| crystal | space group | functional | result |
|---|---|---|---|
| Sr₇Bi₃O₂ | I4/mmm | ML-PBEsol+SOC | resistivity at 300 K 88 μΩ cm |
| c-BN(110)/titanium disilicide interface | - | ML-r2SCAN meta-GGA | interface energy 3.2 J/m² |